Approximate values from a learned model for materials that may not exist

Calculations on orthorhombic Co8Ti4Te3O3(100) surface in #38 with ML-r2SCAN yield a work function φ of 4.3 eV. With ML-r2SCAN, we obtain for tetragonal Pd2Au4K(310) surface in #120 a work function φ of 4.1 eV. With ML-r²SCAN+rVV10, we obtain for monoclinic InLa4KTe4(133) surface in #12 a work function φ of 3.3 eV. Calculations on tetragonal Ni6Cu2GaNbO15(112) surface in #115 with ML-r2SCAN yield a work function φ of 5.9 eV.